Properties predicted by machine learning for materials that may not exist (not simulated directly)

MnCu$_{48}$Sn$_{15}$ (Fmm2, no. 42)
functional: ML-DFT-r2SCAN
universal anisotropy index: 0.255

Ba$_8$Bi$_5$S (I$\bar{4}$, no. 82)
functional: ML-r²SCAN+rVV10
universal anisotropy index: 0.67

La6Sb2Te3S (C2/m)
functional: ML-r²SCAN+rVV10
universal anisotropy index: 2.29

Al$_6$CoNi$_3$Ru$_6$ (P$\bar{3}$, no. 147)
functional: ML-DFT-r2SCAN
universal anisotropy index: 0.127

SrNi$_4$Ga$_2$ (I4/mmm, no. 139)
functional: ML-DFT-r2SCAN
universal anisotropy index: 1.10

Hf$_2$Nb$_3$Al$_7$Ni$_9$Pt$_9$ (C2/m, no. 12)
functional: ML-DFT-r2SCAN
universal anisotropy index: 0.47

Y2Sb6PtRhSe14 (R-3m, No. 166)
functional: ML-DFT-r2SCAN
universal anisotropy index: 0.87

CsUS$_3$ (P$\bar{1}$, no. 2)
functional: ML-r²SCAN+rVV10
universal anisotropy index: 2.40